Surrogate-model predictions for known or invented materials (not first-principles results).

With ML-r2SCAN meta-GGA, we obtain for Nb<sub>2</sub>PbCu in P4/mmm, tetragonal a bulk-to-shear modulus ratio of 3.4.

Calculations on ReSi8Ge8Mo7 in P4/mmm with ML-r2SCAN meta-GGA yield a bulk-to-shear modulus ratio of 1.23.

With ML-r2SCAN+rVV10, we obtain for CaLa<sub>2</sub>ZrAs<sub>4</sub> in P2/m, monoclinic a bulk-to-shear modulus ratio of 1.6.

Calculations on CdAl<sub>2</sub>F<sub>8</sub> in Pc, monoclinic with ML-r2SCAN+rVV10 yield a bulk-to-shear modulus ratio of 1.7.

With ML-r2SCAN+U, we obtain for Ba<sub>6</sub>ScCr(AsO<sub>3</sub>)<sub>6</sub> in R-3, rhombohedral a bulk-to-shear modulus ratio of 1.9.

Calculations on Gd<sub>2</sub>LuB<sub>3</sub>O<sub>9</sub> in P2<sub>1</sub>, monoclinic with ML-r2SCAN meta-GGA yield a bulk-to-shear modulus ratio of 2.1.

With ML-r2SCAN meta-GGA, we obtain for ZrTi2Sb in Cmcm a bulk-to-shear modulus ratio of 2.6.

Calculations on YBaSr<sub>5</sub> in P4/mmm, tetragonal with ML-r2SCAN meta-GGA yield a bulk-to-shear modulus ratio of 1.8.